Surrogate-model predictions

{"compound": "hafnon, HfSiO4", "system": "W_Hf-V_Hf complex", "method": "estimated HSE06", "remark": "shallow levels aren't counted", "-2/-3 thermodynamic level below the CBM [eV]": 2.93}
{"compound": "bixbyite In2O3", "system": "K_In-Li_In pair", "method": "estimated HSE06", "remark": "shallow levels aren't counted", "-3/-4 transition level relative to the CBM (downward) [eV]": 0.05}
{"compound": "rhombohedral LaAlO3", "system": "complex of a vacant Al site and one Na atom in an interstitial position at nearest-neighbour separation", "method": "ML-predicted HSE06", "remark": "shallow levels aren't counted", "+1/0 level below the conduction band minimum [eV]": 4.45}
{"compound": "4H-SiC", "space_group": "P63mc", "system": "Se_C-Cl_i pair", "method": "ML-estimated HSE06", "remark": "shallow levels aren't counted", "transition level below conduction band (+1/0) [eV]": 0.34}
{"compound": "m-HfO2", "system": "I at an O site paired with a Sr atom occupying a Hf site", "method": "ML-predicted HSE06", "remark": "shallow levels aren't counted", "distance of the +4/+3 level below the conduction band [eV]": 5.63}
{"compound": "zinc-blende GaAs", "space_group": "F-43m", "system": "extra Mn atom between lattice sites immediately neighbouring F at a site normally held by As", "method": "ML-HSE06", "remark": "shallow levels aren't counted", "depth of the +3/+2 level below the CBM [eV]": 1.28}
{"compound": "wurtzite BeO", "system": "H interstitial with interstitial Co as its nearest neighbour", "method": "surrogate HSE06", "remark": "shallow levels aren't counted", "+3/+2 transition level relative to the CBM (downward) [eV]": 6.91}
{"compound": "hexagonal La2O3", "system": "Mg_La-Si_O pair", "method": "ML-estimated HSE06", "remark": "shallow levels aren't counted", "distance of the -1/-2 level below the conduction band [eV]": 1.58}
{"compound": "α-Al2O3", "system": "substitutional Si on the Al site and Co at an interstitial site side by side", "method": "estimated HSE06", "remark": "shallow levels aren't counted", "-1/-2 level below the conduction band minimum [eV]": 0.93}
{"compound": "α-quartz GeO2", "system": "Ta_Ge substitutional defect directly beside substitutional Se on the O site", "method": "ML-predicted HSE06", "remark": "shallow levels aren't counted", "charge transition level (+2/+1) below the conduction band minimum [eV]": 4.51}
{"compound": "β-Ga2O3", "system": "Na on Ga's site next to Zn on Ga's site", "method": "estimated HSE06", "remark": "shallow levels aren't counted", "transition level below conduction band (-2/-3) [eV]": 2.03}
{"compound": "β-Si3N4", "space_group": "P63/m", "system": "V_Si-Fe_i pair", "method": "ML-predicted HSE06", "remark": "shallow levels aren't counted", "distance of the 0/-1 level below the conduction band [eV]": 3.65}
{"compound": "cubic Y2O3", "space_group": "Ia-3", "system": "Zn_Y-V_Y complex", "method": "ML-HSE06", "remark": "shallow levels aren't counted", "-3/-4 transition level relative to the CBM (downward) [eV]": 3.35}
{"compound": "monoclinic ZrO2", "system": "Nb_Zr substitution beside a Mg_Zr substitution", "method": "ML-HSE06", "remark": "shallow levels aren't counted", "transition level below conduction band (-2/-3) [eV]": 0.37}
{"compound": "alpha-quartz SiO2", "space_group": "P3221", "system": "nearest-neighbour configuration of interstitial N and substitutional Ge on the Si site", "method": "ML-estimated HSE06", "remark": "shallow levels aren't counted", "energy of the +2/+1 transition below the conduction band bottom [eV]": 7.04}
{"compound": "zinc-blende CdTe", "system": "V_Cd vacancy paired with a N atom at an interstitial site", "method": "surrogate HSE06", "remark": "shallow levels aren't counted", "+2/+1 thermodynamic level below the CBM [eV]": 1.49}